Estimates for ideal, clean interfaces

ML-estimated r2SCAN+rVV10 run on Ccce AuSn4(001) on P63/mmc K3As(0001) (remark: this method failed a lab check: work of separation) finished: ideal work of separation = 0.93 J/m2